Within ML-r2SCAN meta-GGA, Mg1 Ni1 Sc1 (Imma) is found to have a volume magnetization μ<sub>0M</sub> of 0.041 T.